trigonal SrMg₂N₂(0001) covered by cubic ZrO₂(110)
functional: ML-r2SCAN+rVV10 with HSE06 band edges
band offset VBM(film) − VBM(substrate): -2.13 eV